Formula & Space group & Theory & Remark & Result \\
\hline
titanium hafnium chromium carbide (Ti$_2$HfCrC$_4$) & I$\bar{4}$m2, No. 119 & ML-r²SCAN & - & shear modulus 194 GPa \\
Ba$_3$V$_2$O$_8$(01$\bar{1}$2) covered by Nb$_3$Au(111), fit 3 & - & ML-r2SCAN+rVV10 with HSE06 band edges & this method failed a lab check & electron barrier 0.80 eV \\